Estimates for ideal, clean interfaces

- P63/mmc Os(0001) on Pm-3m HfIr3(111): ML-predicted r²SCAN+rVV10 W_sep 6.6 J/m2
- B-terminated CuAl2-structured Ta2B(001)–Cu(111) interface: ML-predicted r²SCAN+rVV10 (remark: this method has passed no lab check, and failed one on pairs that react) W_sep 3.7 J/m2
- As(0001)/TlBr(100) junction: ML-predicted r²SCAN+rVV10 (remark: this method failed a lab check: work of separation) W_sep 0.2 J/m2
- P-6m2 ZrTe(10-11) on Im-3m Fe(110): ML-predicted r²SCAN+rVV10 W_sep 2.9 J/m2
- HfW2(100)/Sr2ZnN2(001) junction: ML-predicted r²SCAN+rVV10 (remark: this method failed a lab check: work of separation) W_sep 2.5 J/m2
- LiI(110)/CdF2(110) junction: ML-predicted r²SCAN+rVV10 W_sep 0.8 J/m2
- IrGe4(0001)/Mo2C(101) junction: ML-predicted r²SCAN+rVV10 W_sep 3.6 J/m2
- Pt(001) on NbSi2(11−21) (C40 structure): ML-predicted r²SCAN+rVV10 (remark: this method has passed no lab check, and failed one on pairs that react) W_sep 4.8 J/m2